Mg0.0625Cd0.125Zn0.8125O/Mg0.125Cd0.25Zn0.625O on GaN(0001) | ML-HSE06 with spin–orbit coupling (remark: this method failed a lab check) | conduction band offset (Mg0.125Cd0.25Zn0.625O relative to Mg0.0625Cd0.125Zn0.8125O) -0.17 eV
InP/In0.25Al0.75As on GaAs(001) | ML-HSE06 with spin–orbit coupling (remark: this method failed a lab check) | conduction band offset (In0.25Al0.75As relative to InP) 0.38 eV